Machine-learning estimates, not calculations

We ran surrogate HSE06 on one Zn atom in place of a host Si atom adjacent to substitutional Zr on the Si site in α-quartz SiO2 (P3221) and found that its binding energy for E_F pinned at the valence band's top is 0.58 eV. We ran estimated HSE06 on Mo in place of one In atom beside La on the Ga site in In0.5Ga0.5As, with In and Ga in alternate (001) planes (the real alloy is mostly random) and found that its pair binding energy (La_Ga(0) + Mo_In(0) → La_Ga–Mo_In(0)) is 0.12 eV. We ran ML-estimated HSE06 on lutetium at an aluminum site paired with a missing oxygen atom in α-Al2O3 and found that its stabilization energy of the pair in Lu_Al(+1) + v_O(+2) → Lu_Al–v_O(+3) is 0.54 eV. When the Na interstitial and a single La atom replacing Mo on neighbouring sites in 2H-MoS2 is calculated with estimated HSE06, the neutral-state association energy is 1.69 eV. We ran ML-estimated HSE06 on the Al_Hf-O_i pair in monoclinic HfO2 and found that its binding energy (positive if they attract) (between neutral defects) is 1.27 eV. When Cd replacing a Si atom paired with O in place of one N atom in beta-Si3N4 (P63/m) is calculated with surrogate HSE06, the stabilization energy of the pair in Cd_Si(-1) + O_N(+1) → Cd_Si–O_N(0) is 1.74 eV. When a complex of lithium substituting for aluminum and the aluminum vacancy in wurtzite AlN (P63mc) is calculated with ML-estimated HSE06, the complex binding energy with E_F at the valence band's top is 0.86 eV. We ran ML-HSE06 on a vacancy on the W sublattice and Li on the W sublattice side by side in 2H-WSe2 and found that its binding energy (positive if they attract) (Li_W(0) + v_W(0) → Li_W–v_W(0)) is 2.17 eV. We ran ML-HSE06 on substitutional In on the Ga site and one Na atom in an interstitial position side by side in zinc-blende GaAs (F-43m) and found that its binding energy (positive if they attract) (between neutral defects) is 0.04 eV. When C on Ge's site next to Zn on Ge's site in germanium is calculated with surrogate HSE06, the binding energy at E_F = the conduction band's bottom is 0.4 eV. When the nearest-neighbour configuration of Pd substituting for Si and B occupying one Si site in diamond cubic Si (Fd-3m) is calculated with ML-predicted HSE06, the binding energy (positive if they attract) (Fermi level at the valence band's top) is 0.71 eV. When the 1NN complex of Mo occupying one Ga site with a single Nb atom replacing Ga in wurtzite GaN (P63mc) is calculated with surrogate HSE06, the stabilization energy of the pair in Mo_Ga(+1) + Nb_Ga(+2) → Mo_Ga–Nb_Ga(+3) is -0.62 eV. When a nearest-neighbor pair of Ga substituting for P and C substituting for P in zinc-blende InP (F-43m) is calculated with ML-estimated HSE06, the reaction energy gain for C_P(-1) + Ga_P(-1) → C_P–Ga_P(-2) is -0.02 eV. When an extra Li atom between lattice sites in the first coordination shell of the Cl_O substitutional defect in beta-Ga2O3 (C2/m) is calculated with surrogate HSE06, the binding energy (positive if they attract) (Cl_O(+1) + Li_i(+1) → Cl_O–Li_i(+2)) is -0.35 eV. We ran ML-HSE06 on Mg on the Ge sublattice directly beside one F atom in an interstitial position in α-quartz GeO2 (P3121) and found that its fixed-charge binding energy for Mg_Ge(0) + F_i(-1) → Mg_Ge–F_i(-1) is 1.27 eV. When a complex of carbon at an oxygen site and a copper atom at an interstitial site in rock-salt MgO is calculated with ML-predicted HSE06, the energy released by the reaction C_O(-2) + Cu_i(+1) → C_O–Cu_i(-1) is 2.44 eV. When a complex of a Cr interstitial and a Li interstitial in zinc-blende SiGe (an ordered alloy) is calculated with ML-estimated HSE06, the E_B (neutral) is 0.38 eV. We ran ML-estimated HSE06 on the Mg_Hf-Y_Si pair in zircon-type HfSiO4 and found that its charge-conserving binding energy for Mg_Hf(-2) + Y_Si(0) → Mg_Hf–Y_Si(-2) is 0.86 eV. We ran surrogate HSE06 on O on the C sublattice next to the F-on-C substitution in 4H-SiC and found that its binding energy (positive if they attract) (between neutral defects) is 1.57 eV. When Ca on the Zr site next to a W atom occupying a Zr site in monoclinic ZrO2 (P21/c) is calculated with ML-predicted HSE06, the complex binding energy, Ca_Zr(0) + W_Zr(+2) + h⁺ → Ca_Zr–W_Zr(+3) is 0.37 eV. We ran ML-predicted HSE06 on a complex of fluorine at a tellurium site and interstitial carbon in ZnTe (F-43m) and found that its binding energy at E_F = mid-gap is 1.41 eV. When Zr on the In sublattice in the first coordination shell of one Cl atom in an interstitial position in c-In2O3 is calculated with estimated HSE06, the charge-neutral pair binding energy is -0.17 eV. When In occupying one C site and a single Sc atom replacing C on neighbouring sites in C (Fd-3m) is calculated with ML-estimated HSE06, the fixed-charge binding energy (q = -1) is 2.53 eV. When the B_Zn-Ca_Zn complex in InGaZnO4 (P2/m) (an ordered alloy) is calculated with surrogate HSE06, the charge-neutral pair binding energy is 0.29 eV. When Na at a Zr site next to a Zr vacancy in HfZrO4 (Pc) (an ordered alloy) is calculated with surrogate HSE06, the binding energy (positive if they attract) (Na_Zr(-1) + v_Zr(-1) → Na_Zr–v_Zr(-2)) is 1.29 eV. When a Cl interstitial beside Ge substituting for Be in wurtzite BeO is calculated with surrogate HSE06, the binding energy (attraction positive) for Ge_Be(-2) + Cl_i(-3) → Ge_Be–Cl_i(-5) is 0.56 eV. When the As_N-Sn_B pair in cubic BN is calculated with estimated HSE06, the pair binding energy at total charge -1 is 0.57 eV. When a vacant O site paired with a Zn interstitial in wurtzite ZnO is calculated with surrogate HSE06, the association energy for v_O(0) + Zn_i(+2) → v_O–Zn_i(+2) is 0.85 eV. We ran estimated HSE06 on Na on Al's site next to Ti on Al's site in zinc-blende AlAs and found that its binding energy (positive if they attract) (Na_Al(-2) + Ti_Al(+1) → Na_Al–Ti_Al(-1)) is 0.85 eV.